# Estimates from a network trained on simulations

When GaCdAsS [Pmn2_1] is calculated with ML-r2SCAN+rVV10, the crystal density is 5.09 g/cc.